A fitted model's guesses for real and hypothetical materials

Formula & Symmetry & Method & Result \\
\hline
C5H10ErNO8 & P21 & ML-r2SCAN0 & electronic permittivity 2.38 \\
IrZnMn(AsO4)2 & P-1 & ML-HSE06 & electronic permittivity 3.86 \\
K2LiCdBr5 & Cmc21 & ML-r²SCAN & electronic permittivity by r2SCAN 3.07 \\
K2Ti12O25 & P1 & ML-HSE06 & electronic permittivity 4.38 \\
Ca2Mg2CoSO8 & C2/c & ML-r²SCAN & electronic permittivity by r2SCAN 3.39 \\
aluminum difluoride & C2/c & ML-HSE06 & electronic permittivity 2.40 \\
GeBPO5 & C2/c & ML-HSE06 & electronic permittivity 3.15 \\
SiTeSe & I212121 & ML-HSE06 & electronic permittivity 6.58 \\
NiAs3O8 & P4/ncc & ML-r2SCAN+U and PBEsol+U & electronic permittivity 4.50 \\
FrLaHf3Sn3Te2S9 & P-1 & ML-HSE06 & electronic permittivity 7.49 \\
K2SrCdP2 & P-6 & ML-r²SCAN & electronic permittivity 6.81 \\
AgNd(SeO4)2 & P-1 & ML-HSE06 & electronic permittivity 3.15 \\
Fe3Mo4RhO18 & P1 & ML-HSE06 & electronic permittivity 4.08 \\
CuOF3 & Cm & ML-HSE06 & electronic permittivity 3.99 \\
Ba7In2Te6F8 & C2/m & ML-r²SCAN & electronic permittivity 5.17 \\
Rb3Ta3SiS17 & P1 & ML-r²SCAN & electronic permittivity 4.65 \\
NaLaIn4I8 & I-4 & ML-HSE06 & electronic permittivity 5.73 \\
TlB15As8P8 & C2 & ML-r²SCAN & electronic permittivity by r2SCAN 10.8 \\
Fr4Zr3Ti2O12 & P-3m1 & ML-HSE06 & electronic permittivity 3.85 \\
MgFe2Ag4GeO8 & C2 & ML-r²SCAN & electronic permittivity 6.00 \\
CaFeOSe & Pnma & ML-HSE06 & electronic permittivity 4.88 \\
K2CaH4 & I4/mmm & ML-HSE06 & electronic permittivity 2.69 \\
Mg3NiAg2F10 & Pccn & ML-r²SCAN & electronic permittivity 2.38 \\
Li11FeW7O28 & Imm2 & ML-HSE06 & electronic permittivity 3.56 \\